Calculated results with some random noise added

Formula	Space group	System	Functional	Remark	Result
HfZrO4	Pc	single H interstitial paired with a single Ti atom replacing Hf at nearest-neighbour distance, an ordered alloy	approximate HSE06	-	binding energy (positive if they attract) (Ti_Hf(-1) + H_i(+1) → Ti_Hf–H_i(0)) 0.58 eV
hexagonal La2O3	-	complex of Al at a La site and a Ge atom occupying a La site	approximate HSE06	-	defect-pair binding energy for Al_La(0) + Ge_La(+1) → Al_La–Ge_La(+1) -0.25 eV
4H-SiC	P63mc	complex of a single Ge atom replacing Si and an interstitial O atom at nearest-neighbour separation	approximate HSE06	-	neutral-state association energy -0.33 eV
bixbyite In2O3	-	1NN complex of an interstitial O atom with an interstitial H atom	approximate HSE06	-	charge-neutral pair binding energy 0.35 eV
zinc-blende InP	-	Cd on In's site next to Se on P's site	approximate HSE06	-	Fermi-level-dependent binding energy at mid-gap 0.53 eV
o-HfO2	Pca21	complex of substitutional F on the O sublattice and N in place of one O atom	approximate HSE06	-	binding energy associated with F_O(+1) + N_O(+1) → F_O–N_O(+2) 0.13 eV
diamond cubic Si	Fd-3m	Zn at a Si site paired with a Si interstitial	approximate HSE06	Zn_Si–Si_i(0) has rearranged away from the named sites	charge-neutral pair binding energy 3.93 eV
β-Si3N4	-	vacancy on the Si sublattice paired with the V_N defect at nearest-neighbour distance	approximate HSE06	v_Si can rearrange into a lower defect	binding energy (attraction positive) for v_N(+1) + v_Si(-1) → v_N–v_Si(0) 3.57 eV
wurtzite AlN	-	substitutional magnesium on the aluminum sublattice next to magnesium in place of one aluminum atom	approximate HSE06	-	pair binding energy for a Fermi level at mid-gap -0.47 eV
monoclinic ZrO2	P21/c	O_i-O_i pair	approximate HSE06	O_i–O_i(0) is lower with its parts further apart	neutral-state association energy -0.2 eV
α-quartz SiO2	-	extra, interstitial F atom beside Mg at a Si site	approximate HSE06	Mg_Si–F_i(+1) can rearrange into a lower defect; the host may rearrange around Mg_Si–F_i(+1); Mg_Si–F_i can rearrange into a lower defect; the host may rearrange around Mg_Si(+1); a lower state of Mg_Si(+1) may be missing; F_i can rearrange into a lower defect	pair binding energy (Mg_Si(+1) + F_i(0) → Mg_Si–F_i(+1)) 1.39 eV
zinc-blende ZnSe	F-43m	Cl replacing a Se atom paired with a Cl atom occupying a Se site	approximate HSE06	the host may rearrange around Cl_Se–Cl_Se(0)	binding energy (attraction positive) for Cl_Se(+1) + Cl_Se(+1) + 2 e⁻ → Cl_Se–Cl_Se(0) 0.26 eV
CaF2	Fm-3m	complex of a vacancy on the Ca site and the Ca vacancy	approximate HSE06	the host may rearrange around v_Ca–v_Ca(-1); the host may rearrange around v_Ca(0)	defect-pair binding energy for v_Ca(-1) + v_Ca(0) → v_Ca–v_Ca(-1) 1.16 eV
InGaZnO4	P2/m	first-neighbour pair formed by the Hf-on-In substitution and a single Ga vacancy, an ordered alloy	approximate HSE06	Hf_In–v_Ga(+3) can rearrange into a lower defect; the host may rearrange around Hf_In–v_Ga(+3); Hf_In–v_Ga can rearrange into a lower defect; the host may rearrange around v_Ga(0); v_Ga can rearrange into a lower defect	binding energy of the pair in charge state +3 1.7 eV
Ge-I	-	P on Ge's site next to Sn on Ge's site	approximate HSE06	-	binding energy (positive if they attract) (between neutral defects) 0.51 eV
wurtzite GaN	-	Ca substituting for Ga with the Ga interstitial as its nearest neighbour	approximate HSE06	-	binding energy evaluated at the conduction band's bottom 0.74 eV